ML estimates for possibly hypothetical materials (not first-principles results)

[ML-DFT (r2SCAN)] crystalline MoNbC2/a-ZrO2, with 2 O/nm² at the interface (remark: a learned potential made the glass): ideal work of separation with unrelaxed surfaces = 3.22 J/m²
[ML-r²SCAN with HSE06 band edges] 4H-SiC (0001)–ZrC interface (remark: this method failed a lab check): n-type barrier height = 1.80 eV
[ML-DFT (r2SCAN)] fcc gold, Co as a dilute alloying solute: solution energy referenced to the solute's elemental chemical potential = 0.64 eV
[ML-r²SCAN+rVV10] Ag3Pt2Y3(114) surface (Cmcm): work function = 3.65 eV